Rough figures, taken from calculations and perturbed at random

At the approximate HSE06 level, a S_Ge substitution next to interstitial F in germanium shows a binding energy (positive if they attract) (Fermi level at the conduction band's bottom) of 0.37 eV.

According to approximate HSE06, P on Si's site next to S on O's site in α-quartz SiO2 has a binding energy of the pair in charge state -1 of 0.94 eV.

According to approximate HSE06, one W atom in place of a host In atom with one Ga atom in place of a host In atom as its nearest neighbour in bixbyite In2O3 (Ia-3) has a binding energy (positive if they attract) (Fermi level at mid-gap) of 0.39 eV.

According to approximate HSE06, W on Mo's site next to interstitial H in molybdenite (MoS2) (P63/mmc) has a binding energy evaluated at the valence band's top of -0.11 eV.

At the approximate HSE06 level, a missing Y atom beside a Zr atom occupying an Y site in bixbyite Y2O3 shows a binding energy in the neutral charge state of 3.73 eV.

According to approximate HSE06, Y on Ca's site next to interstitial F in CaF2 (Fm-3m) (remark: the host may rearrange around Y_Ca–F_i(-2); the host may rearrange around Y_Ca(-1)) has a binding energy with the Fermi level at the conduction band's bottom of -0.23 eV.

According to approximate HSE06, substitutional titanium on the zirconium sublattice paired with a vacancy on the zirconium site in m-ZrO2 (remark: some electrons of Ti_Zr–v_Zr(-5) may be the host's own; Ti_Zr–v_Zr(-5) may not be converged; Ti_Zr–v_Zr can rearrange into a lower defect; v_Zr can rearrange into a lower defect) has a defect-pair binding energy for Ti_Zr(-1) + v_Zr(-4) → Ti_Zr–v_Zr(-5) of -0.28 eV.

According to approximate HSE06, a H interstitial next to an extra, interstitial H atom in theta-Al2O3 (C2/m) has a binding energy of the pair in charge state +2 of 0.33 eV.

At the approximate HSE06 level, Mn on Ga's site next to Si on Ga's site in wurtzite GaN (P63mc) shows a binding energy (positive if they attract) (Mn_Ga(-1) + Si_Ga(+1) → Mn_Ga–Si_Ga(0)) of 0.49 eV.

According to approximate HSE06, Ge replacing a Si atom paired with interstitial Na in silicon has a binding energy for all-neutral constituents of 0.02 eV.

At the approximate HSE06 level, the nearest-neighbour pair of a single Zr atom replacing Hf and C on the O sublattice in monoclinic HfO2 shows a defect-pair binding energy for C_O(+4) + Zr_Hf(0) → C_O–Zr_Hf(+4) of -0.18 eV.

According to approximate HSE06, S on As's site next to a vacancy of As in CuAu-I ordered InGaAs2 (an ordered alloy) has a binding energy at E_F = mid-gap of -0.1 eV.

According to approximate HSE06, Y on Zr's site next to interstitial H in HfZrO4 (Pc) (an ordered alloy) has a stabilization energy of the pair in Y_Zr(0) + H_i(+1) → Y_Zr–H_i(+1) of -0.18 eV.

At the approximate HSE06 level, Ag on Cd's site next to interstitial H in zinc-blende CdTe shows an equilibrium binding energy at the conduction band's bottom of 0.48 eV.

According to approximate HSE06, the Ga_Si-Si_C pair in 4H-SiC (P63mc) (remark: Ga_Si–Si_C can rearrange into a lower defect) has a neutral binding energy of 1.03 eV.

At the approximate HSE06 level, In on Ga's site next to S on O's site in β-Ga2O3 (remark: In_Ga–S_O(+4) may not be converged; S_O(+4) may not be converged; the host may rearrange around S_O(+4)) shows a binding energy (positive if they attract) (Fermi level at the host's own trapped hole's level) of -0.01 eV.